formula	space group	theory	electronic part of the relative permittivity (ε_el)
ZnAl2Te4	I-4	ML-r2SCAN and r2SCAN+rVV10	7.40